Rough figures, taken from calculations and perturbed at random

| compound | space group | case | theory | remark | result |
|---|---|---|---|---|---|
| monoclinic HfO2 | - | Nb_Hf-Sr_Hf complex | approximate HSE06 | - | (-2/-3) level measured from the valence band maximum 4.72 eV |
| monoclinic ZrO2 | - | Nb on Zr's site next to interstitial F | approximate HSE06 | Nb_Zr–F_i can rearrange into a lower defect | transition level above valence band (-1/-2) 4.81 eV |
| HfZrO4 | Pc | O_i defect adjacent to W substituting for Hf, an ordered alloy | approximate HSE06 | - | transition level above valence band (0/-1) 3.38 eV |
| low quartz (SiO2) | - | H atom at an interstitial site | approximate HSE06 | - | +1/-1 charge-state transition energy above the VBM 5.09 eV |
| C | Fd-3m | nearest-neighbor pair of S substituting for C and a P_C substitution | approximate HSE06 | - | (-1/-2) level measured from the valence band maximum 5.49 eV |
| 4H-SiC | - | B_C-Be_Si pair | approximate HSE06 | B_C–Be_Si(+2) can rearrange into a lower defect; B_C–Be_Si(+2) has rearranged away from the named sites; B_C–Be_Si can rearrange into a lower defect | ε(+2/-1) referenced to the valence band edge 0.53 eV |
| bixbyite In2O3 | Ia-3 | nearest-neighbor pair of a Zr_In substitution and substitutional Mg on the In sublattice | approximate HSE06 | - | transition level above valence band (+1/0) 0.27 eV |
| BN | F-43m | Be_B-V_N complex | approximate HSE06 | - | transition level above valence band (+1/0) 1.72 eV |
| w-AlN | - | O_N-V_Al complex | approximate HSE06 | - | ε(0/-1) above the valence band maximum 1.5 eV |
| α-GaN | - | cadmium atom occupying a gallium site next to cadmium substituting for gallium | approximate HSE06 | - | ε(0/-1) above the valence band maximum 0.64 eV |
| germanium | - | one Ga atom in place of a host Ge atom with a vacancy on the Ge sublattice as its nearest neighbour | approximate HSE06 | - | -2/-3 ionization level above the VBM 1.09 eV |
| β-Ga2O3 | - | nearest-neighbour configuration of S on the O sublattice and the Be-on-Ga substitution | approximate HSE06 | - | +1/-1 level, VBM-referenced 2.84 eV |
| rutile SnO2 | - | Ga_Sn substitution | approximate HSE06 | - | (0/-1) level measured from the valence band maximum 1.01 eV |
| silicon | - | As on Si's site next to P on Si's site | approximate HSE06 | - | thermodynamic charge transition level (+2/+1) from the valence band 0.02 eV |
| wurtzite BeO | - | B on Be's site next to F on O's site | approximate HSE06 | B_Be–F_O can rearrange into a lower defect | E(+1/0) − E_VBM 6.03 eV |